A fitted model's guesses for real and hypothetical materials (not simulated directly)

[ML-r²SCAN] HfS2 (I-42d), neutral Hf vacancy, Hf-rich: defect formation energy = 7.32 eV
[ML-DD-RSH-CAM] Ag2 Ga1 In1 Te4 (I-4, no. 82), Sn(In) (remark: further charges may be stable): transition level above valence band (0/-1) = 1.28 eV
[ML-r2SCAN+rVV10 with HSE06 band edges] PbS(111) (Fm-3m)/SrIn2P2(0001) (P6_3/mmc) heterojunction: valence offset (film less substrate) = -0.21 eV
[ML-r2SCANh] Ag4 Ge3 P4 S4 Si1 (C2/c, no. 15): electronic permittivity = 8.4
[ML-r²SCAN] crystalline Ti3YN4/a-Al2O3, with 4.5 O/nm² at the interface (remark: a learned potential made the glass; this method failed a lab check): effective work function = 4.89 eV
[ML-r²SCAN] Al1 In1 N2 (I-42d, no. 122), (102) face, from the bulk band edges: ionization energy = 5.85 eV
[ML-r²SCAN] Nb1 O6 Ti1 Y1 (P4_2nm, no. 102): mean electron mass = 2.63 m_e
[ML-r²SCAN] Ir2 Mo6 N3 Os7 (Pmm2, no. 25), (100) face: adsorption energy of O by r2SCAN = -0.70 eV